Na2HgI4 in P21 | ML-GW (G0W0 from r²SCAN) | predicted band gap: 3.9 eV
Li$_{20}$Tl$_{4}$H$_{7}$F$_{25}$ in No. 146 | ML-HSE06 hybrid DFT | predicted band gap: 5.3 eV